# Surrogate-model predictions for known or invented materials (not first-principles results)

## CdSbI3Cl2 in No. 2
ML-hybrid DFT (HSE06) results
estimated band gap Eg: 2.87 eV

## Na2CaP4O12 in P4/nbm
ML-hybrid DFT (HSE06) results
estimated band gap Eg: 7.46 eV

## Ga2In6Zn2LaSr in No. 12
ML-DFT (r2SCAN) results
estimated band gap Eg: 0.00 eV

## Cu3MnCaK4Cl14 in No. 15
ML-r²SCAN+rVV10 results
conduction-band effective mass: 8.1 m₀

## Ag6SeOCl2 in No. 1
ML-hybrid DFT (HSE06) results
estimated band gap Eg: 1.33 eV

## Y4Co3 in P-3
ML-DFT (r2SCAN) results
ħω_p: 1.43 eV

## amorphous Ta72Si15Hf13 oxide
ML-DFT (r2SCAN) results
remark: a learned potential made the glass
εs: 14.9

## GaAs0.5625Sb0.4375/In0.375Al0.625P on GaAs(001)
ML-HSE06 + SOC results
remark: this method failed a lab check
valence band step from In0.375Al0.625P to GaAs0.5625Sb0.4375: 1.41 eV